# ML estimates (not calculations)

Crystal  Space group  Case  Theory  Remark  Result
rhombohedral YBi3S6  R-3  300 K  ML-r2SCAN+rVV10  -  isotope-pure lattice thermal conductivity (LTC) 1.3 W/m-K
trigonal Be2MnAs2  P-3m1  -  ML-PBEsol+SOC  -  room-temperature resistivity 42 μΩ·cm
BeCdZn2P4  Pc  -  ML-HSEsol  -  ε(0) 15
Ag(111)/monolayer MoSe2 junction  -  -  ML-r2SCAN+rVV10 with HSE06 band edges  this method failed a lab check  n-SBH 0.5 eV